Estimates from a network trained on simulations for real and hypothetical materials.

crystal	space group	case	method	remark	result
Y₃Ag₃ZrSe₈	R3̄m	-	ML-r2SCAN and r2SCAN+rVV10	-	low-frequency dielectric constant 22.2
ordered Cs₀.₇₅K₀.₂₅I	Cmmm	-	ML-r2SCAN+rVV10, quasi-harmonic to first order	-	mean linear thermal expansion coefficient at 300 K from r2SCAN 30.6 ppm/K
C12H9ClN2O	P-1	O vacancy	ML-r2SCAN with HSE06 band edges	further charges may be stable	(+1/0) thermodynamic transition level above the valence band edge 0.58 eV
amorphous SiO2/HfO2 with an oxide layer of 50% Nb and 50% Ti	-	-	ML-r2SCAN	a learned potential made the glass; this method failed a lab check; the HfO2 is largely crystalline	ΔVth -0.164 V